* W3TiNa3O8 (C2/m, No. 12): ML-r2SCAN+U shifted to the HSE06 gap linear absorption coefficient (direct transitions, 589 nm) 3.1 per μm
* SeS2 (C2): ML-r2SCAN+rVV10 shifted to the HSE06 gap linear absorption coefficient (direct transitions, 589 nm) 0.0 per μm
* AlRbFr2Cl6 (Fm-3m, No. 225): ML-r2SCAN shifted to the HSE06 gap+SOC linear absorption coefficient (direct transitions, 589 nm) 0.0 per μm
* ScGa3N4 (Cm): ML-r2SCAN shifted to the HSE06 gap linear absorption coefficient (direct transitions, 589 nm) 0.0 per μm
* Mn3CuF8 (C2/m, No. 12): ML-r2SCAN+U+rVV10 shifted to the HSE06 gap linear absorption coefficient (direct transitions, 589 nm) 0.1 per μm
* B14H19ClO (P2_1/m, No. 11): ML-r2SCAN+rVV10 shifted to the HSE06 gap linear absorption coefficient (direct transitions, 589 nm) 0.0 per μm
* O6H18I4As2Pb (Fmm2): ML-r2SCAN+rVV10 shifted to the HSE06 gap linear absorption coefficient (direct transitions, 589 nm) 0.0 per μm
* Bi5Ag3P6 (P-3, No. 147): ML-r2SCAN shifted to the HSE06 gap linear absorption coefficient (direct transitions, 589 nm) 53.3 per μm